Calculated results with some random noise added

monoclinic HfO2, complex of an extra, interstitial nitrogen atom and an extra, interstitial nitrogen atom by approximate HSE06 (remark: the host may rearrange around N_i–N_i(-4); N_i–N_i(-4) may not be converged; N_i(-3) can rearrange into a lower defect; the host may rearrange around N_i(-3); N_i can rearrange into a lower defect) => binding energy (positive if they attract) (N_i(-3) + N_i(-1) → N_i–N_i(-4)) 1.03 eV
Si (Fd-3m), O migration by the vacancy mechanism, diamond-cubic, on Si's site, paired with a vacancy of Si, charge 0, unpaired electrons: 2 by approximate HSE06 (remark: If the spin changes on the way, to 0 unpaired electrons, the barrier in r2SCAN could be as low as 1.97 eV; If the spin changes on the way, to 0 unpaired electrons, the barrier in HSE06 could be as low as 2.16 eV; In r2SCAN, in the smaller cell, this record's own spin lies at only 1.89 eV at the highest saddle of the path with 0 unpaired electrons) => migration barrier (in all three dimensions) 2.68 eV